ML estimates for known or invented materials (not calculations)

The (01-12) surface of SrCdO2 [P3121] was studied in ML-r2SCAN, where its ionization energy equals 4.60 eV. the (001) triclinic MgTiAs2O8 surface [P-1, no. 2] was studied in ML-r2SCAN, where its ionization energy equals 8.14 eV. the (201) orthorhombic Zn2PtO4 surface [Pbam, no. 55] was studied in ML-r2SCAN, where its ionization energy equals 5.55 eV. Within ML-r2SCAN, the (100) surface of Fr4As9P3S8O24 [P1] is found to have an ionization energy of 5.60 eV.